Zn3BeTe4 in P-43m was studied in ML-r²SCAN, where its mean linear CTE at room temperature equals 9.0 ×10⁻⁶ K⁻¹.
Bi3Ga4Al2Sb3 in P-1 was studied in ML-r²SCAN, where its mean linear CTE at room temperature equals 7.3 ×10⁻⁶ K⁻¹.